ML-r2SCAN gives rhombohedral Au12CsK2Mg6 (space group #155) an interband ε2 (3 eV) of 5.60.
ML-r2SCAN gives tetragonal Ge4La2Pt3Zn (space group #115) an interband ε2 (3 eV) of 12.0.
ML-r2SCAN gives monoclinic N3Ti2Zr2 (space group #12) an interband ε2 (3 eV) of 11.0.
ML-r2SCAN predicts that CaMg9Au2 (space group I41/amd) has an interband ε2 (3 eV) of 6.26.
ML-r2SCAN gives tetragonal CdCu2Ni (space group #123) an interband ε2 (3 eV) of 10.9.
ML-r2SCAN predicts that monoclinic Ba4In2Nb (space group #12) has an interband ε2 (3 eV) of 8.3.
ML-r2SCAN gives tetragonal Hf2InNb (space group #123) an interband ε2 (3 eV) of 18.9.
ML-r2SCAN gives PdP (space group P63/mmc) an interband ε2 (3 eV) of 8.0.
ML-r2SCAN gives tetragonal AuCo2CuFe (space group #123) an interband ε2 (3 eV) of 12.5.
ML-r2SCAN predicts that tetragonal Cr2NbTa6 (space group #123) has an interband ε2 (3 eV) of 19.5.
ML-r2SCAN gives La2Ag4InSi3 (space group P-4m2) an interband ε2 (3 eV) of 12.7.
ML-r2SCAN predicts that tetragonal AgLaSi2Ti (space group #119) has an interband ε2 (3 eV) of 13.6.
ML-r2SCAN gives orthorhombic N3Sr3W (space group #63) an interband ε2 (3 eV) of 4.57.
ML-r2SCAN predicts that tetragonal La2Ni4Sb3Sn (space group #115) has an interband ε2 (3 eV) of 10.7.
ML-r2SCAN predicts that orthorhombic Cr2O (space group #58) has an interband ε2 (3 eV) of 12.7.
ML-r2SCAN gives tetragonal Hf12InPt3 (space group #123) an interband ε2 (3 eV) of 12.1.
ML-r2SCAN gives ZrTaN2 (space group P63/mmc) an interband ε2 (3 eV) of 11.1.
ML-r2SCAN+rVV10 predicts that monoclinic BaIr2Sr3 (space group #12) has an interband ε2 (3 eV) of 7.9.
ML-r2SCAN predicts that monoclinic MgPd2Si2 (space group #12) has an interband ε2 (3 eV) of 12.5.
ML-r2SCAN predicts that tetragonal Cu2Lu2Mg (space group #127) has an interband ε2 (3 eV) of 8.1.
ML-r2SCAN predicts that tetragonal Al3Ga3Sc8Sn2 (space group #115) has an interband ε2 (3 eV) of 13.0.
ML-r2SCAN predicts that tetragonal Ir5Ti4Y (space group #123) has an interband ε2 (3 eV) of 23.2.
ML-r2SCAN predicts that cubic BiPdYZn (space group #216) has an interband ε2 (3 eV) of 14.3.
ML-r2SCAN predicts that tetragonal Au5Ca2Si (space group #107) has an interband ε2 (3 eV) of 6.11.